Surrogate-model predictions

With estimated HSE06 hybrid DFT, we obtain for the N_{O}–Al_{Si} center in α-quartz silica a binding energy of the complex (n-type limit, EF = Ec, > 0 is attractive) of -1.78 eV.
Calculations on the complex formed by vanadium at an interstitial site and an Au-for-C substitution in 3C-silicon carbide (F4̄3m) with surrogate HSE06 hybrid DFT yield a binding energy of the complex ((Au_{C}-vanadiumᵢ)[+] from Au_{C}[0] + vanadiumᵢ[+], > 0 is attractive) of 2.75 eV.
With surrogate HSE06 hybrid DFT, we obtain for Ca on Hf's site next to interstitial Na in monoclinic HfO2 (P21/c) a binding energy of the complex ((Ca_{Hf}-Naᵢ)[-] from Ca_{Hf}[2-] + Naᵢ[+], > 0 is attractive) of 0.77 eV.
With surrogate HSE06 hybrid DFT, we obtain for the Sb_{In}–F_{O} center in cubic indium(III) oxide a binding energy of the complex ((F_{O}-Sb_{In})[2+] from F_{O}[+] + Sb_{In}[2+] + e⁻, > 0 is attractive) of -0.69 eV.
Calculations on Ru migration by the interstitial mechanism in SiGe (F-43m) (ordered zinc-blende, charge +2) with surrogate r2SCAN meta-GGA yield a migration barrier of 1.24 eV.
Calculations on interstitial Fe next to interstitial Li in wurtzite AlN (P63mc) with ML-HSE06 hybrid DFT (remark: shallow levels aren't counted) yield a (2+/+) defect level above the top of the valence band of 2.75 eV.
Calculations on the Naᵢ–C_{Al} center in α-aluminum oxide (R3̄c) with ML-HSE06 hybrid DFT (remark: shallow levels aren't counted) yield a (2-/3-) defect level above the top of the valence band of 6.84 eV.
With ML-estimated HSE06 hybrid DFT, we obtain for the S_{O}–C_{Ge} center in argutite (germania) a binding energy of the complex (EF = Ev + Eg/2, > 0 is attractive) of 1.29 eV.